Machine-learning estimates, not calculations

At the estimated HSE level, the Be_Al–F_i pair in theta-Al2O3 shows a complex binding energy (neutral defects, energy cost of separating the pair) of 1.26 eV.
At the estimated HSE level, the Al_Ga–La_Ga pair in InGaZnO4 (P2/m, no. 10) (an ordered alloy) shows a complex binding energy (Al_Ga^{×} + La_Ga^{••} → (Al_Ga–La_Ga)^{••}, energy cost of separating the pair) of 0.11 eV.
According to ML-estimated HSE, N on O's site next to Sc on Hf's site in monoclinic HfO2 (P21/c) has a complex binding energy (N_O^{••} + Sc_Hf′ → (N_O–Sc_Hf)^{•}, energy cost of separating the pair) of 0.81 eV.
According to ML-estimated HSE, the F_Te–N_Te pair in zincblende CdTe has a complex binding energy (F_Te^{•} + N_Te′ → (F_Te–N_Te)^{×}, energy cost of separating the pair) of 0.45 eV.